ML-r²SCAN predicts that Nd5As2O10Br (space group C2/m) has a hole mass of 5.2 m_e. ML-r2SCAN+U gives CaVP2O7 (space group P21/c) an electron effective mass of 0.58 electron masses. ML-r²SCAN gives CaGeN2 (space group P41212, tetragonal) (at 300 K) an isotopically pure lattice thermal conductivity of 4.5 W/(m K). ML-r²SCAN predicts that HfTa3Ir4Sn4 (space group P-43m, cubic) has a formation energy of -0.61 eV per atom. ML-r²SCAN predicts that PdTe4In2 (space group I4/mmm) has a shear modulus of 12.3 GPa. an ML model of a learned potential predicts that amorphous Se-As-Si (36 at.% As and 15 at.% Si, balance Se) has a density of 3.73 g/cm³. ML-r2SCAN+rVV10 with HSE06 band edges predicts that Al3Sc(111) on InTaO4(010) (wolframite structure) has an electron barrier of 1.17 eV. ML-HSE06+SOC predicts that the Ge0.03125Si0.96875/Ge0.4375Si0.5625 heterojunction, (001) orientation, at the in-plane lattice constant of Si (remark: this method failed a lab check) has an electron barrier from the first layer into the second of 0.14 eV. ML-r²SCAN gives Nb3Ga2 on AlAs(001) an interface energy of 1.09 J/m². ML-r2SCAN+rVV10 with HSE06 band edges predicts that I4/mcm Ta5Si3(110) on Fm-3m CaO(100) (remark: this method failed a lab check) has an electron barrier of 1.00 eV. ML-r²SCAN gives the Cs2AgGdHF5(109) surface (space group I4mm, tetragonal) an ionization energy of 4.57 eV. ML-r2SCAN+rVV10 gives Y3In2SnO3 (space group P-3, trigonal) a shear modulus of 32.0 GPa. ML-r2SCAN+rVV10 predicts that amorphous Te75Si25 oxide (remark: a learned potential made the glass) has a formation energy of -1.52 eV/atom. ML-r²SCAN predicts that LuGa2 (space group Imma, orthorhombic) has a phonon-limited resistivity at 300 K of 24.6 μΩ cm. ML-r²SCAN gives Hf5Al4N (space group R-3m, rhombohedral) a phonon-limited resistivity at 300 K of 64 μΩ cm. ML-DD-RSH-CAM predicts that a Zn antisite on the Sc site (Zn_{Sc}) in YSc3Zn6N8 (space group R-3, rhombohedral) (remark: further charges may be stable) has a transition level above valence band (+1/0) of 0.10 eV. ML-r²SCAN gives BaMg2(AsO4)2 (space group P-3, trigonal) (remark: without LO-TO splitting) a highest zone-center phonon of 967 cm⁻¹. ML-r²SCAN gives Ca3MnZn3Ag3F19 (space group P1) an electronic permittivity of 2.92. ML-RPBE predicts that the Co2Ni2AlSn6(201) surface (space group Cmm2, orthorhombic) has an adsorption energy of O by RPBE of -0.11 eV. ML-r2SCAN+rVV10 predicts that a neutral N-site vacancy (V_{N}) in C4H24B2MgN4 (space group P21212, orthorhombic) (N-rich) has a formation energy of 2.94 eV. ML-r²SCAN predicts that MgBYO4 (space group R3m) (remark: without LO-TO splitting) has a highest zone-center phonon of 1118 cm⁻¹. an ML model of a dielectric-dependent hybrid+SOC gives the BaTiO3/Pb0.5Ba0.5TiO3 heterojunction, (001) orientation, at the in-plane lattice constant of Ba0.5Ca0.5HfO3 (remark: this method failed a lab check) a hole barrier from the first layer into the second of -0.37 eV. ML-r2SCAN on a learned potential's paths gives interstitial N (N_{i}) diffusion in Hf2TaC2N (space group P63/mmc, hexagonal) (path: the easiest) a migration barrier of 1.84 eV. ML-r2SCAN+rVV10 predicts that amorphous calcium aluminum phosphorus oxide (Ca0.49Al0.45P0.06O1.315) (remark: a learned potential made the glass) has a Young's modulus of 86 GPa. ML-r2SCAN+U predicts that KCrNb2O7 (space group P2/c, monoclinic) (at 300 K) has an isotopically pure lattice thermal conductivity of 3.7 W/(m K). ML-r2SCAN with HSE06 band edges gives a MgCu2/c-BN(001) Schottky junction (remark: this method failed a lab check) an electron barrier of 3.38 eV. ML-r2SCAN+rVV10 predicts that hexagonal WN(10-10) deposited on wurtz-kesterite Ag2ZnSiS4(010) (remark: this method failed a lab check) has a work of separation of 0.49 J/m². ML-DD-RSH-CAM predicts that N replacing S (N_{S}) in TlPt2S3 (space group R-3m, rhombohedral) (remark: further charges may be stable) has a transition level above valence band (0/-1) of 1.01 eV. ML-r²SCAN gives a neutral Ti-site vacancy (V_{Ti}) in Ti2CP (space group P63/mmc, hexagonal) (Ti-rich) a formation energy of 5.22 eV. ML-r2SCAN+rVV10 with HSE06 band edges gives monolayer GaSe on Ag(111) (remark: this method failed a lab check) an electron barrier of 0.59 eV. ML-r²SCAN gives the InB2Rh2F11(110) surface (space group I-42m, tetragonal) an ionization energy of 6.80 eV. ML-DD-RSH-CAM gives a Br-site vacancy (V_{Br}) in Th3P3IBr2 (space group P4/nmm, tetragonal) (remark: further charges may be stable) a transition level above valence band (+1/0) of 1.38 eV.